Surrogate-model predictions

| compound | functional | remark | W$_{sep}$ [J m⁻²] |
|---|---|---|---|
| Pnma SrNbO3(100) on P6/mmm ThNi2(10-10) | surrogate r2SCAN+rVV10 | - | 2.62 |
| NbPd$_3$(101) on MoP(0001) | surrogate r2SCAN+rVV10 | - | 4.86 |
| FeAl$_6$(100) on TiTc(110) | surrogate r2SCAN+rVV10 | - | 3.81 |
| tetragonal K2PtCl4(001)/t-HfO2(001) stack | surrogate r2SCAN+rVV10 | - | 0.25 |
| ZrB$_{12}$(110) on NdZn(110) | surrogate r2SCAN+rVV10 | - | 3.4 |
| ThNi$_2$(10$\bar{1}$1) on MgSe(100) | surrogate r2SCAN+rVV10 | this method failed a lab check: work of separation | 1.22 |
| RuAl(110) on HfSiO4(100) (zircon structure) | surrogate r2SCAN+rVV10 | this method failed a lab check: a work of adhesion's change between two substrates | 1.01 |
| Y$_3$Ge$_4$(001) on Ti$_3$InN(100) | surrogate r2SCAN+rVV10 | - | 2.55 |
| Nb(110) on YTaO4(−111) (M′-fergusonite structure) | surrogate r2SCAN+rVV10 | this method failed a lab check: a work of adhesion's change between two substrates | 1.85 |
| Cu(110) on GeF$_2$(101) | surrogate r2SCAN+rVV10 | this method failed a lab check: work of separation | 0.9 |
| P21/m ZrTe3(001) on Fddd TiGe2(111) | surrogate r2SCAN+rVV10 | - | 0.57 |
| Ca(111)/W$_2$C(101) interface | surrogate r2SCAN+rVV10 | this method has passed no lab check, and failed one on pairs that react | 2.48 |
| MgO$_2$H$_2$(0001) on GaSb(111)B | surrogate r2SCAN+rVV10 | - | 0.53 |
| I4/mmm ZrAl3(001) on Pm-3m Pd3Sn(100) | surrogate r2SCAN+rVV10 | - | 5.27 |
| ZrB$_2$(11$\bar{2}$0) on Ti$_5$Te$_4$(110) | surrogate r2SCAN+rVV10 | - | 1.86 |
| Fm-3m BaO(100) on I4/m Ba2CaWO6(001) | surrogate r2SCAN+rVV10 | - | 0.96 |
| TiGe$_2$(010) on Ta(100) | surrogate r2SCAN+rVV10 | - | 3.67 |
| ScNi$_2$(100) on monoclinic HfZrO$_4$(001) [ferroelectric hafnia (100)] | surrogate r2SCAN+rVV10 | this method failed a lab check: work of separation | 2.51 |
| ZrSiSe(001) on Pt$_3$Ge(112) | surrogate r2SCAN+rVV10 | - | 1.12 |
| BiAlO$_3$(11$\bar{2}$0) on LaGaO$_3$(100) | surrogate r2SCAN+rVV10 | - | 3.05 |
| LaRh(010) on Zr$_5$Si$_3$(10$\bar{1}$0) | surrogate r2SCAN+rVV10 | - | 2.42 |
| Fe$_2$B(101) on Nb$_3$Si$_2$(100) | surrogate r2SCAN+rVV10 | - | 4.03 |
| TaRu(111) on Ba$_2$CaWO$_6$(110) | surrogate r2SCAN+rVV10 | this method failed a lab check: work of separation | 2.59 |
| Cu(001)/Ta-terminated Ta$_2$B(001) interface | surrogate r2SCAN+rVV10 | this method has passed no lab check, and failed one on pairs that react | 4.26 |
| Cu$_2$GeS$_3$(010) on Ba$_2$TiO$_4$(10$\bar{1}$) | surrogate r2SCAN+rVV10 | - | 1.24 |
| Ba$_3$P$_2$O$_8$(0001) on BeO(0001)A | surrogate r2SCAN+rVV10 | - | 1.68 |
| Fm-3m Rh(110) on Fm-3m Pt(110) | surrogate r2SCAN+rVV10 | - | 5.72 |
| NbSe$_2$(0001) on Ti(10$\bar{1}$0) | surrogate r2SCAN+rVV10 | - | 2.93 |
| Sn(101) on YIr$_2$(111) | surrogate r2SCAN+rVV10 | - | 3.3 |
| Pm-3n V3Sn(110) on Fm-3m Cu(100) | surrogate r2SCAN+rVV10 | - | 3.75 |
| Ti$_2$GaN(0001) on Er(10$\bar{1}$1) | surrogate r2SCAN+rVV10 | - | 3.25 |
| Cmc21 Ca3Ti2O7(100) on Fm-3m Rb2S(110) | surrogate r2SCAN+rVV10 | - | 0.41 |